Rough figures, taken from calculations and perturbed at random

When the Al-on-Hf substitution and the Ti-on-Hf substitution on neighbouring sites in o-HfO2 in Pca21 is calculated with approximate HSE06, the ε(0/-1) − E_V is 1.28 eV. We ran approximate HSE06 on Ga on Al's site next to interstitial H in α-Al2O3 in R-3c and found that its distance of the +1/-1 level below the conduction band is 2.82 eV. When the In_Si-Cu_i pair in silicon is calculated with approximate HSE06, the charge-conserving binding energy for In_Si(-1) + Cu_i(+1) → In_Si–Cu_i(0) is 0.91 eV.